Surrogate-model predictions

Within ML-estimated r2SCAN+rVV10, P2_1/c Pd7Se2(001) with a Pm-3n Mo3Si(100) overlayer is found to have a separation work of 4.05 J/m2.